Estimates, from a fitted model

# ML-estimated elastic constant C12 [GPa]; ML-estimated Debye temperature [K]; ML-estimated shear modulus [GPa]; ML-estimated bulk modulus [GPa]
MoSe3: 18.0, 210, 21.6, 35.5
IrZnCe3Cs3F21: 15.5, 190, 11.0, 20.9
BCo3FeLa (P6/mmm): 112, 340, 55, 147
Ru3Ge (P6_3/mmc): 200, 400, 100, 257
Cd2TiO4: 111, 370, 45.6, 144
Na5Gd2F11: 33.5, 360, 25.7, 51
GaTaLaSbO8: 109, 410, 60, 137
CsCa0.98Yb0.02Cl3: 11.3, 220, 13.3, 24.5